# Properties predicted by machine learning for materials that may not exist

| formula | symmetry | case | method | remark | result |
|---|---|---|---|---|---|
| B-Ni-P-Al glass (30 at.% Ni, 19 at.% P and 17 at.% Al, balance B) | - | - | ML-DFT-r2SCAN | a learned potential made the glass | energy of formation -0.15 eV per atom |
| Hf₄AlSn(211) surface | I422 | - | ML-DFT-r2SCAN | - | workfunction 4.04 eV |
| Zn₃PuO₅ | Cmc2₁ | - | ML-DFT-r2SCAN | - | E_f -2.15 eV per atom |
| Ba(110)/Ti-ended CaTiO₃(010) (orthorhombic perovskite structure) | - | - | ML-r2SCAN+rVV10 | this method failed a lab check | ideal work of separation 1.79 J/m² |
| InBi₂₄PbO₄₁ | Pc | In_Pb center | ML-DFT-HSE06 | further charges may be stable | ε(0/+) − E_v 0.46 eV |
| Ca₅NbN₅ | P2₁ | Ca vacancy diffusion, ion charge: 2, path: the easiest | ML-HSE06 on a learned potential's paths | - | migration barrier E_m 1.00 eV |
| RuBi2 | Pnnm | Bi and Ru on each other's sites, charge: 0 | ML-DFT-r2SCAN | - | defect formation energy E_form of a closely spaced antisite pair 4.33 eV |
| Sr₃ZrTiGeO₉(011̄2) surface | P3m1 | - | ML-DFT-r2SCAN | - | surface energy per unit area 1.23 J/m² |
| Li₄RhOsO₆ | C2 | - | ML-r2SCAN and HSE06 | - | static k value 17.0 |
| a-Y₀.₆Ge₀.₄O₁.₇ deposited on 4H-SiC | - | - | ML-r2SCAN with hybrid band edges | a learned potential made the glass; this method failed a lab check | conduction band offset of Y₀.₆Ge₀.₄O₁.₇ with respect to 4H-SiC 0.25 eV |
| Nb₃Ga/BP(001) interface | - | - | ML-r2SCAN with HSE06 band edges | this method failed a lab check | electron injection barrier 1.01 eV |
| Be4MoW8 | I4/mmm | neutral Mo vacancy, Mo-rich | ML-DFT-r2SCAN | - | formation enthalpy 3.34 eV |
| La₂Zn₂Te(0001) surface | P6̄m2 | - | ML-r2SCAN+rVV10 | - | workfunction 4.29 eV |
| LuPd(100) [Pm3̄m] contact on KNiF₃(100) [Pm3̄m] | - | - | ML-r2SCAN+rVV10 with HSE06 band edges | this method failed a lab check | electron injection barrier 1.78 eV |
| CaCdSiF₈ | P1̄ | - | ML-GW (G0W0@r2SCAN) | - | predicted electronic band gap 10.11 eV |
| Sc6Hf2Zr | P-3 | - | ML-DFT-r2SCAN | - | unscreened plasma frequency 2.11 eV |